Machine-learning estimates, not calculations

ML-HSE06 run on zinc-blende GaAs, O_As-Ta_Ga complex (remark: shallow levels aren't counted) finished: thermodynamic charge transition level (+1/0) from the valence band = 0.99 eV
surrogate HSE06 run on bulk 2H-WSe2, complex of La substituting for W and Cu substituting for W at nearest-neighbour separation (remark: shallow levels aren't counted) finished: (+1/0) level measured from the valence band maximum = 0.04 eV
ML-estimated HSE06 run on polar orthorhombic HfO2, substitutional La on the Hf site as a nearest neighbour of the Mo_Hf substitutional defect (remark: shallow levels aren't counted) finished: thermodynamic +2/+1 level above the valence band = 0.43 eV
estimated HSE06 run on zinc-blende ZnSe, nearest-neighbour pair of Cd substituting for Zn and a vacancy left by a missing Zn atom (remark: shallow levels aren't counted) finished: position of the 0/-1 level above the VBM = 0.67 eV